Within ML-DFT (r2SCAN), Bi6 Fe1 Pt1 Sc1 Te2 (P31m, trigonal) is found to have an unscreened plasma frequency of 2.26 eV.

Mg2 S3 Zn1 (Pmmm, orthorhombic) (at a temperature of 300 K) was studied in ML-DFT (r2SCAN), where its lattice contribution to thermal conductivity in the isotopically pure limit equals 8.5 W/mK.